Machine-learned estimates follow: all values approximate what the named method would give, and none is a calculation or measurement. Some random noise has been added.

With exchange and correlation described by ML-predicted r2SCAN, the bulk-to-interface transfer energy (dopant energy at the best interface site minus that in the semiconductor) for a substitutional N atom at the interface of Ti on Si(110) (remark: an idealized interface) is about -3.23 eV.
Evaluating the interstitial trapping energy (energy before capture minus energy after, neutral charge states throughout) for the S interstitial trapped by a vacancy with one N on neighbouring lattice sites in silicon with ML-predicted HSE06 gives about 5.6 eV.
In this work, the segregation energy (energy change on moving the dopant from inside the semiconductor to its most stable interface site) for a single Zn atom replacing Si at an interface site in the Pt/Si(111) stack (remark: an idealized interface) at the ML-predicted r2SCAN level is -1.5 eV.
The ML-predicted r2SCAN value of the solute segregation energy (energy with the dopant at its preferred interface site less that with it in the semiconductor) for the amorphous ScTaO4/SiGe(001) heterointerface hosting the In_Si substitutional defect (remark: an idealized interface; a learned potential made the glass) is -0.2 eV.
The table lists the ML-predicted r2SCAN+rVV10 impurity-modified work of separation for MoSi2(001) (molybdenum disilicide structure) covered first with 1.1e15 N atoms per square centimetre and then with NiAl(110) (remark: this method has passed no lab check, and failed one on pairs that react) as about 3.2 J/m².
For WC-ended ζ-Fe2N-type W2C(110) covered first with S impurities at 1.3e15 cm⁻² and then with TiN(001) (remark: this method has passed no lab check, and failed one on pairs that react), the relaxed film-substrate work of separation at the ML-predicted r2SCAN+rVV10 level of theory is 1.2 J/m2.
Question: For the defect in silicon made by adding the W_i defect to a cluster of four N substituted next to a vacancy (remark: all defects neutral), what is the binding energy of the added interstitial in ML-predicted HSE06? Answer: about 0.2 eV.
With ML-predicted HSE06, the defect-defect binding energy for the Co_Mg substitutional defect and one vanadium atom in an interstitial position on neighbouring sites in rock-salt MgO (remark: all defects neutral) is 5.59 eV.
Here the total vacancy-dopant binding energy for a vacancy decorated with one Al and three In on adjacent substitutional sites in Si (remark: all defects neutral) is given by ML-predicted HSE06 as 6.2 eV.
